Estimates, from a fitted model

# ML-estimated highest optical mode frequency [cm⁻¹]; ML-estimated volume per atom [Å³]
La<sub>2</sub>MnNiO<sub>6</sub>Pb<sub>0.025</sub>Sr<sub>0.075</sub> [P2<sub>1</sub>/c, monoclinic] = 656, 11.7
K0.88Ti3.5Fe0.5O8 = 896, 12.3
Ga<sub>3</sub>LaB<sub>4</sub>O<sub>12</sub> = 1346, 9.9
CaHfTeO6 [P312] = 707, 13.3
strontium zinc chromium oxide Sr<sub>2</sub>ZnCrO<sub>6</sub> = 794, 12.3
thallium yttrium selenide TlYSe<sub>2</sub> = 177, 28
C<sub>8</sub>H<sub>16</sub>Ga<sub>2</sub>N<sub>8</sub>Fe = 3190, 10.6
SbTeBr = 189, 32